Output of a DFT surrogate for possibly hypothetical materials (not first-principles results)

ML-r2SCAN run on ZnAu₂Ru [P4/mmm, no. 123] finished: elastic stiffness constant C44 = 74.9 GPa